A fitted model's guesses (not first-principles results):

| crystal | symmetry | case | functional | remark | acceptor level (0/-) above Ev [eV] |
|---|---|---|---|---|---|
| Cu2MgGeTe4 | I-42m | Li on Mg's site | ML-hybrid DFT (HSE06) | further charges may be stable | 0.04 |